Surrogate-model predictions

Calculations on Al on Hf's site next to interstitial Hf in monoclinic HfO2 in P21/c with ML-HSE06 hybrid DFT (remark: shallow levels aren't counted) yield a (1-/2-) charge transition level above the VBM of 5.63 eV.